These notes report only estimates from a machine-learned model of what the named methods would give, not calculations or measurements. Some random noise has been added.

We report the surrogate r2SCAN interface segregation energy for one Zn atom in an interstitial position placed at the LaGe-on-Si(111) interface (remark: an idealized interface) as -2.5 eV.
Result for a single Ti interstitial at the boundary between Si(110) and a film of Ca (remark: an idealized interface), surrogate r2SCAN level, segregation energy (dopant energy at the best interface site minus that inside the semiconductor): about -1.0 eV.
The predicted energy of segregation (dopant at the optimal interface site minus dopant in the semiconductor) for the HfN/Ge(110) heterointerface hosting the Al_Ge substitutional defect (remark: an idealized interface), using surrogate r2SCAN, is 0.0 eV.
The surrogate r2SCAN number for the interfacial segregation energy of the ZrW2/Si(110) interface with Sb at a site normally held by Si (remark: an idealized interface) is -1.1 eV.
If you need the segregation energy for an interstitial W atom where CoSi meets SiGe(110) (remark: an idealized interface), surrogate r2SCAN gives -2.45 eV.
The segregation energy (dopant energy at the best interface site minus that inside the semiconductor) for the C interstitial at the plane of contact between Tl and SiGe(110) (remark: an idealized interface), according to surrogate r2SCAN, is -1.0 eV.
[surrogate r2SCAN] The solute segregation energy (energy with the dopant at its preferred interface site less that with it in the semiconductor) for an interstitial Li atom at an interface site in the Re/Ge(110) stack (remark: an idealized interface) is -0.7 eV.
Within the surrogate r2SCAN approximation, the segregation energy per atom (most stable interface position minus a position inside the semiconductor) for an extra Hf atom between lattice sites at the interface of Ti3Pt5 on Si(110) (remark: an idealized interface) takes the value -3.40 eV.
If you need the interface segregation energy (referenced to the dopant inside the semiconductor, negative if the best interface site attracts it) for In at a site normally held by Si where Ni3Ge meets Si(110) (remark: an idealized interface), surrogate r2SCAN gives -1.43 eV.
Result for a single As atom replacing Si at the Si(111) face beneath a layer of ZrGe (remark: an idealized interface), surrogate r2SCAN level, dopant segregation energy (best interface site relative to the semiconductor interior, negative if the interface is preferred): about -1.1 eV.
We consider Ru at an interstitial site at an interface site in the Ir2Si/SiGe(001) stack (remark: an idealized interface), for which the surrogate r2SCAN dopant segregation energy (best interface site relative to the semiconductor interior, negative if the interface is preferred) is about -2.1 eV.
If you need the minimum segregation energy (interface minus semiconductor interior, at the most favourable site) for the Li_i defect at the interface between Y3Si5 and Ge(110) (remark: an idealized interface), surrogate r2SCAN gives about -1.2 eV.
The surrogate r2SCAN data give the interface segregation energy for Zn substituting for Si at the Ni2Si (Co2Si type)/SiGe(001) interface (remark: an idealized interface) as -1.0 eV.
What does surrogate r2SCAN give for the interfacial segregation energy of an interstitial Ag atom at the plane of contact between Zr5Si3 and Ge(110) (remark: an idealized interface)? about -2.2 eV.
